compound, space group, method, elastic constant C11 [GPa]
Au4(SO4)Te, P213, ML-r2SCAN, 76
Rb3BAs2, C2/c, ML-r2SCAN+rVV10, 30
Sr3Ba7, "C2/m, No. 12", ML-r2SCAN, 19
W15Pd4, "I-43d, No. 220", ML-r2SCAN, 479